Estimates, from a fitted model

For each compound: ML-estimated thermal conductivity [W/(m K)]; ML-estimated bulk modulus [gigapascals]
DyAlPb9I6O9: 0.65 34
BaNi2Sb2 (P-3m1): 16 56
Rb2TeBr4.77Cl1.23: 0.44 15
IrPb2O4: 1.9 90
PbS0.73Se0.27: 1.5 53
La2GaAs3 (Cc): 1.7 73
Tm6WO12: 2.4 160
CrPdWO6: 5.9 190
AgCo0.26Ge1.74O4: 2.2 110
RbY0.98Er0.02F4 (I41/a): 2.4 46
Na1.9Li0.1TeW2O9: 1.4 52
Cs6AlP3: 0.50 18
Ge2Au: 18 90
BiLiSr: 2.2 34
Y0.98Sc0.02VO4: 9 130
Li0.2Ag0.8InSe2: 0.8 42